Rough figures, taken from calculations and perturbed at random

- monoclinic hafnium oxide, S substituting for O adjacent to Sc substituting for Hf: approximate HSE06 (remark: the host may rearrange around S_O–Sc_Hf(+7); S_O–Sc_Hf(+7) may not be converged; S_O–Sc_Hf(+5) may not be converged; a level of S_O–Sc_Hf may be missing) (5+/7+) CTL above the VBM 0.96 eV
- wurtzite AlN (P63mc), Li on Al's site next to Ti on Al's site: approximate HSE06 (-/0) CTL above the VBM 1.44 eV
- alpha-quartz SiO2 (P3221), Ga on Si's site next to S on O's site: approximate HSE06 (+/2+) CTL above the VBM 1.59 eV
- wurtzite gallium nitride, As substituting for N adjacent to S substituting for N: approximate HSE06 (+/2+) CTL above the VBM -0.1 eV
- rock-salt magnesium oxide, Ga substituting for Mg adjacent to Ti substituting for Mg: approximate HSE06 (+/2+) CTL above the VBM 4.61 eV
- α-Al2O3 (R-3c), Cl on O's site next to Ge on Al's site: approximate HSE06 (2-/-) CTL above the VBM 7.58 eV
- diamond cubic silicon, substitutional Al impurity adjacent to a substitutional Al impurity: approximate HSE06 (2-/-) CTL above the VBM 0.76 eV
- beta-Ga2O3 (C2/m), In on Ga's site next to interstitial O: approximate HSE06 (remark: the host may rearrange around In_Ga–O_i(+2)) (+/2+) CTL above the VBM 0.72 eV
- HfZrO4 (Pc), Ga on Hf's site next to Mg on Hf's site, an ordered alloy: approximate HSE06 (remark: the host may rearrange around Ga_Hf–Mg_Hf(0); the host may rearrange around Ga_Hf–Mg_Hf(-1)) (-/0) CTL above the VBM 1.3 eV